ML estimates for real and hypothetical materials (not simulated directly).

* Ru3Si7 (Im-3m): ML-r²SCAN Drude plasma frequency 3.51 eV
* Sr3Cr2ZrO9 (C2): ML-r2SCAN+U (remark: without LO-TO splitting) maximum zone-center phonon frequency (no LO-TO splitting) 827 cm⁻¹
* CdGa₂WO₆ (C2/c): ML-r²SCAN elastic shear modulus 51 GPa
* Cd3(AsO4)2 (P21/c), N on O's site, in the growth that favours it most: ML-r2SCAN with HSE06 band edges (remark: further charges may be stable) midgap formation energy 3.64 eV
* LaPd₅ on top of ZnO (0001): ML-r²SCAN specific interfacial energy -0.66 J/m2
* Y5Si4 (P21/c), (001) surface: ML-r²SCAN work function Φ 2.94 eV
* Fe (100) contact to single-layer PtS₂: ML-r2SCAN+rVV10 work of adhesion W_adh for rigid separation 3.29 J/m2
* FeTaTe₄ (Pmn2₁): ML-r2SCAN+rVV10 (remark: without LO-TO splitting) maximum zone-center phonon frequency (no LO-TO splitting) 259 cm⁻¹
* amorphous Ge76Y15Si9 oxide: ML-r2SCAN with HSE06's shift (remark: a learned potential made the glass; this method failed a lab check) predicted Tauc bandgap Eg 4.75 eV
* InSn₃Hg₆F₂₁ (Imm2), (010) facet: ML-r²SCAN IP 6.97 eV
* Ga₇InP₈ (F4̄3m): ML-r²SCAN average linear thermal expansivity at room temperature 5.4 ppm/K
* Ta₄Rh₅As₅ (I4̄), point defect Asᵢ: ML-DD-RSH-CAM (remark: further charges may be stable) E(1+/0) - E_VBM 1.03 eV
* Rb₈Ag₈Bi₇AlCl₄₀ (P1̄), (112) facet: ML-r²SCAN IP 6.26 eV
* YC₂ on top of O-terminated diamond (110): ML-r2SCAN with HSE06 band edges (remark: this method failed a lab check) Ec − EF at the interface 3.18 eV
* ScHfOsIr (F-43m): ML-r²SCAN elastic shear modulus 107 GPa
* Tl₂ReI₄At₂ (C2/m): ML-r2SCAN+rVV10 effective mass of holes 1.16 m₀
* Nd2CuSbO6 (P2_1/c, #14), Cu antisite on the Nd site: ML-r2SCAN with HSE06 band edges (remark: further charges may be stable; 4f levels left out) acceptor ionization energy (0/1-) 0.73 eV
* amorphous Nb14Te55Se31: ML-r2SCAN+rVV10 (remark: a learned potential made the glass) Young's modulus of elasticity 20.9 GPa
* ZnCu5Hf8 (F-43m): ML-r²SCAN Drude plasma frequency 2.02 eV
* RaAu2 (P6/mmm), (10-12) surface: ML-r²SCAN surface energy 0.61 J/m2
* Ni (001) on top of B-terminated HfB₂ (0001): ML-r2SCAN+rVV10 (remark: this method failed a lab check) separation work 5.51 J/m2
* Fe(110) on LaScO3(001) (orthorhombic perovskite structure): ML-r2SCAN+rVV10 with HSE06 band edges Ec − EF at the interface 1.89 eV
* MnInAsIr₄Au₂ (Cmmm), (001) facet: an ML model of the study of adsorption in HSE06 (starting from r2SCAN's structures) adsorption energy E_ads of CO calculated with the HSE06 hybrid functional -0.90 eV
* PbSnO₄ (Cmmm): ML-r²SCAN K0 175 GPa